Estimates, from a fitted model

Each compound, then its ML-estimated band gap [electron volts]
Ag₀.₉₈Rb₀.₀₂GaO₂: 2.6
SrSSiO₅: 7.0
Cs2CdSn4Ir2Se13: 1.4
Cs₂AgAs₀.₀₅Sb₀.₉₅Br₆: 2.2
Rb₂SnI₂Br₂: 2.1
orthorhombic Ag₂CdB₀.₀₅Ge₀.₉₅S₄ (Pmn2₁): 2.2
Gd2.7Ga1.3Se6: 1.8
AgTbSe₂: 1.7
Sm4GaBiTe9: 0.60
BaReClO4: 3.7
Mo0.26W0.74S1.6Se0.4: 2.0
BaZn₂N₂: 1.4
Sr₀.₀₂Ta₀.₉₈IrSn: 1.7
K₃Sm₀.₄La₀.₆As₂S₈: 2.3
hexagonal Al₀.₂₉Ga₀.₇₁As (P6₃mc): 1.8
Ge₄As₂Se₃S₆: 2.1
Gd₀.₂₅Yb₀.₇₅NbO₄: 4.7
Ba₀.₉₄Eu₀.₀₆Se: 2.9
RbZnAs: 1.2
Mg₃Br₂O₂: 6.2
Rb₃N: 1.1
CsPbI₂.₆₃Br₀.₃₇: 1.9
Se2S3Br2: 2.2
Al₂SnS₃: 2.0